Estimates for ideal, clean interfaces

| Compound | Functional | Remark | Ideal work of separation [J m⁻²] |
|---|---|---|---|
| Im-3m Li(100) on I4/m Zr5Te4(110) | surrogate r2SCAN+rVV10 | - | 1.02 |
| tetragonal NbPd3 (001)/tetragonal K2PtCl4 (111) interface | surrogate r2SCAN+rVV10 | this method failed a lab check: work of separation | 2.07 |